# Predictions of a model fitted to DFT for real and hypothetical materials (not calculations)

We ran ML-r²SCAN on CuLu5S8 [F-43m] and found that its strongest infrared line's intensity is 2829 km/mol.
We ran ML-r²SCAN on Ba2PdPt3As4 [P-4m2] and found that its Young's modulus is 102 GPa.